Estimates for ideal, clean interfaces

Formula  Functional  Remark  Ideal work of separation [J m⁻²]
I4mm BaSrTi2O6(100) [perovskite (110)] on P-4m2 AlGaAs2(112) [zincblende (110)]  ML-predicted r2SCAN+rVV10  -  1.21
cubic lithium telluride (111)/rhombohedral strontium nitride iodide (10-14) interface  ML-predicted r2SCAN+rVV10  -  0.69
AgMg(110) bonded to bismuth oxide (010) (bismite structure)  ML-predicted r2SCAN+rVV10  this method failed a lab check: a work of adhesion's change between two substrates  0.75
hexagonal niobium nitride (10-10)/hexagonal titanium(10-10) interface  ML-predicted r2SCAN+rVV10  -  4.35